These calculated values have been blurred a little, so none is exact

Q: What does approximate r2SCAN give for vacancy-mediated N diffusion on the O sublattice in α-quartz germanium(IV) oxide (charge state +1) (remark: r2SCAN's barrier changed by -0.34 eV from the smaller supercell to the larger, so it may not be converged in the cell's size; In r2SCAN a form with the empty site further from the guest, or the host further rearranged, lies up to 1.4 eV below the lowest compact form; The r2SCAN search in 243 sites also met a path whose top is at only about 2.0 eV)?
A: The migration barrier in all three dimensions is 2.72 eV.